Surrogate-model predictions

formula  functional  remark  interfacial work of separation [J/m^2]
tetragonal Nb₄O₅(201)/WC-type ZrTe(11-20)  ML-r2SCAN+rVV10  -  1.8
fcc Cu(110)/columbite MgNb₂O₆(100)  ML-r2SCAN+rVV10  this method failed a lab check: work of separation  1.2
cubic Ca(111)/hcp Os(10-10)  ML-r2SCAN+rVV10  -  3
Ir(111) on HfN(110) (rock salt structure)  ML-r2SCAN+rVV10  this method has passed no lab check, and failed one on pairs that react  4.3
zircon-type HfSiO₄(100)/orthorhombic BaCeO₃(010)  ML-r2SCAN+rVV10  -  1.8
orthorhombic ScSi(111)/A15 Cr₃Si(100)  ML-r2SCAN+rVV10  -  3.5
bcc Mo(111)/cubic LaMg(110)  ML-r2SCAN+rVV10  -  2.9
orthorhombic SnS(100)/tetragonal Dy₂O₂Te(101)  ML-r2SCAN+rVV10  -  0.5
Pm-3m TmAu(110) on Pnma Ni2Ge(100)  ML-r2SCAN+rVV10  -  2.8
cubic HfRu(100)/chalcopyrite MgGeAs₂(110)  ML-r2SCAN+rVV10  this method failed a lab check: work of separation  3.1
cubic PbS(111)/tetragonal Cs₂HgO₂(001)  ML-r2SCAN+rVV10  -  0.4
Pm-3m TbMg(100) on Pm-3m YAg(110)  ML-r2SCAN+rVV10  -  2.1